Surrogate-model predictions

Fm-3m NiO(100) grown on I-42d CdGeAs<sub>2</sub>(100) by ML-predicted r2SCAN+rVV10 -> work of separation 0.9 J/m²
P4/mmm CuAu(001) grown on Pm-3m ScPt<sub>3</sub>(100) by ML-predicted r2SCAN+rVV10 -> work of separation 4.6 J/m²
Mo(110) on top of shcherbinaite-structured V<sub>2</sub>O<sub>5</sub>(001) by ML-predicted r2SCAN+rVV10 (remark: this method failed a lab check: a work of adhesion's change between two substrates) -> work of separation 2.5 J/m²
I41/a BaWO4(001) on Ibam SiSe2(110) by ML-predicted r2SCAN+rVV10 -> work of separation 0.2 J/m²
P63/mmc Hf(10-10) on F-43m ZnTe(100) by ML-predicted r2SCAN+rVV10 (remark: this method failed a lab check: work of separation) -> work of separation 2 J/m²
Cmcm CaSO<sub>4</sub>(010) grown on P4<sub>3</sub>2<sub>1</sub>2 Y<sub>2</sub>Ge<sub>2</sub>O<sub>7</sub>(001) by ML-predicted r2SCAN+rVV10 -> work of separation 1 J/m²
P6/mmm YB<sub>2</sub>(10-11) grown on P4/mmm FePt(101) by ML-predicted r2SCAN+rVV10 -> work of separation 3 J/m²
Pm-3m YMg(100) grown on Cmcm HfSi<sub>2</sub>(001) by ML-predicted r2SCAN+rVV10 -> work of separation 2.8 J/m²